Machine-learning estimates, not calculations

crystal  functional  remark  work of separation [J/m2]
P63/mmc Ti2GaC(10-10) on C2/m SrBi2O4(100)  ML-predicted r²SCAN+rVV10  this method failed a lab check: work of separation  0.82
Cu (110) grown on ZrNi₃ (101̄0)  ML-predicted r²SCAN+rVV10  -  3.72
Pt (100) grown on Li₂Te (110)  ML-predicted r²SCAN+rVV10  this method failed a lab check: work of separation  1.92
Ti₃SiC₂ (101̄2) grown on NbRu (101)  ML-predicted r²SCAN+rVV10  -  4.18